Estimates for ideal, clean interfaces

compound; theory; remark; ideal work of separation (W_sep) [J/m^2]
PtSn (101̄0) covered by ZrMo₂ (100); ML-predicted r²SCAN+rVV10; -; 3.55
monoclinic Al₂O₃ (100) covered by IrGe (001); ML-predicted r²SCAN+rVV10; this method failed a lab check: work of separation; 0.52
AuI (001) covered by MoP (101̄0); ML-predicted r²SCAN+rVV10; this method failed a lab check: work of separation; 0.42
InGaN₂ (100) [wurtzite (11-20)] covered by cubic ZnS (110); ML-predicted r²SCAN+rVV10; -; 0.95
RbNdO₂ (101̄4) covered by NiF₂ (100); ML-predicted r²SCAN+rVV10; -; 0.69
HfIr₃ (100) covered by VIr₃ (110); ML-predicted r²SCAN+rVV10; -; 6.19
R-3c AlF3(0001) on I-42m Ag2BaGeS4(110); ML-predicted r²SCAN+rVV10; -; 0.82
ZnRh₂O₄ (100) covered by TiN (100); ML-predicted r²SCAN+rVV10; this method failed a lab check: work of separation; 3.22
P63/mmc C(0001) on P6/mmm YGa2(10-11); ML-predicted r²SCAN+rVV10; -; 0.34
Pd₂Si (101̄0) covered by PtSn (101̄1); ML-predicted r²SCAN+rVV10; -; 3.05
ThNi₂ (101̄0) covered by Zr₂InN (0001); ML-predicted r²SCAN+rVV10; -; 4.58
Im-3m Cs(111) on P63/mcm Zr5Al3C(0001); ML-predicted r²SCAN+rVV10; -; 0.85
Ag₂BaGeS₄ (100) covered by NbP (001); ML-predicted r²SCAN+rVV10; this method failed a lab check: work of separation; 2.23
CoPt (001) covered by NiB (010); ML-predicted r²SCAN+rVV10; -; 4.14
AlPO₄ (101̄0) covered by ferroelectric orthorhombic HfO₂ (210); ML-predicted r²SCAN+rVV10; -; 1.7
TiO₂ (101) (I4₁/amd) covered by FeAs₂ (001); ML-predicted r²SCAN+rVV10; -; 0.88
KLaO₂ (0001) covered by Ir (111); ML-predicted r²SCAN+rVV10; this method failed a lab check: work of separation; 0.67
AlN (0001)A covered by SnF₃ (111); ML-predicted r²SCAN+rVV10; -; 2.33
TiAl (101) covered by TaSe₃ (001); ML-predicted r²SCAN+rVV10; -; 1.8
ZnTe (110) covered by ZrTe (101̄0); ML-predicted r²SCAN+rVV10; this method failed a lab check: work of separation; 0.22
PdHg (110) covered by MgPd (111); ML-predicted r²SCAN+rVV10; -; 2.41
BaSnO₃ (110) covered by NiAl (110); ML-predicted r²SCAN+rVV10; this method failed a lab check: work of separation; 1.95
CaGe₂O₅ (010) covered by hexagonal GaN (101̄0); ML-predicted r²SCAN+rVV10; -; 1.13
cubic ZrO₂ (110) covered by SrCO₃ (001); ML-predicted r²SCAN+rVV10; -; 1.42